Estimated by a model fitted to DFT

| formula | theory | work of separation [J/m²] |
|---|---|---|
| sodium(110) on lanthanum bismuthide (100) | ML-r2SCAN+rVV10 | 0.67 |